Values estimated by a neural network for possibly hypothetical materials (not simulated directly)

With ML-DFT-r2SCAN, we obtain for Lu2TiO5 (P42/mmc) (at 300 K) an isotopically pure lattice thermal conductivity of 7 W/(m K).
Calculations on the (0001) surface plane of LuBi₃O₆ (R3) with ML-DFT-r2SCAN yield an ionization energy of 4.4 eV.
With ML-r2SCAN+rVV10 with HSE06 band edges, we obtain for monolayer arsenene on Sn(101) (remark: this method failed a lab check) an electron barrier of 0.7 eV.
With ML-r2SCAN+rVV10, we obtain for VO₂F (P1) (temperature: 300) a mean lattice thermal conductivity with one isotope of each element at 300 K by the Boltzmann equation in r2SCAN of 4 W/(m K).